Surrogate-model predictions

{"formula": "germanium-I", "case": "P-S pair (P_{Ge}–S_{Ge})", "xc": "ML-DFT-HSE06", "binding energy Eb (positive means attraction) for P_{Ge}[+] + S_{Ge}[0] → (P_{Ge}-S_{Ge})[+] [eV]": 0.92}
{"formula": "IGZO", "sg": "P2/m, No. 10", "case": "Li-S pair (Li_{Ga}–S_{O}), an ordered alloy", "xc": "surrogate DFT-HSE06", "binding energy Eb (positive means attraction) for Li_{Ga}[0] + S_{O}[2+] → (Li_{Ga}-S_{O})[2+] [eV]": 3.92}
{"formula": "zinc-blende GaP", "sg": "F-43m", "case": "K on Ga's site next to Si on P's site", "xc": "ML-predicted DFT-HSE06", "binding energy Eb (positive means attraction) for K_{Ga}[2-] + Si_{P}[-] → (K_{Ga}-Si_{P})[3-] [eV]": -1.06}
{"formula": "C-type scandium(III) oxide", "case": "As-Lu pair (As_{O}–Lu_{Sc})", "xc": "ML-predicted DFT-HSE06", "binding energy Eb (positive means attraction) for As_{O}[0] + Lu_{Sc}[0] → (As_{O}-Lu_{Sc})[0] [eV]": 0.06}
{"formula": "wurtzite zinc(II) oxide", "case": "Al-Ge pair (Al_{Zn}–Ge_{Zn})", "xc": "ML-predicted DFT-HSE06", "binding energy Eb (positive means attraction) for Al_{Zn}[+] + Ge_{Zn}[0] → (Al_{Zn}-Ge_{Zn})[+] [eV]": -0.02}
{"formula": "rutile germanium oxide", "sg": "P42/mnm, No. 136", "case": "C-Ni pair (C_{Ge}–Ni_{i})", "xc": "ML-estimated DFT-HSE06", "binding energy Eb (positive means attraction) for Fermi energy at mid-gap [eV]": 1.22}
{"formula": "bixbyite indium sesquioxide", "case": "La-Si pair (La_{In}–Si_{In})", "xc": "estimated DFT-HSE06", "binding energy Eb (positive means attraction) for Fermi energy at mid-gap [eV]": 0.39}
{"formula": "diamond cubic silicon", "case": "Cl-Mn pair (Cl_{i}–Mn_{i})", "xc": "ML-estimated DFT-HSE06", "binding energy Eb (positive means attraction) for neutral defects [eV]": 1.31}